According to ML-r2SCAN, BiRh2Si3 in P2/m has a Young's modulus of elasticity of 122 GPa.